Within ML-r2SCAN, triclinic Li4Zr2TeWO12 [P1] is found to have a high-frequency dielectric constant ε_∞ (r2SCAN) of 4.4.

hexagonal lithium niobite [P63/mmc] was studied in ML-r²SCANh, where its high-frequency dielectric constant equals 7.8.

Within ML-r²SCAN+rVV10, tetragonal Ag2Li8Ca7B54F8 [P4mm] is found to have an E_f of -0.9 eV atom⁻¹.

Within ML-r²SCAN+rVV10, a (201)-oriented surface of orthorhombic zirconium sulfide (Zr2S) [Pnma] is found to have a work function of 3.6 eV.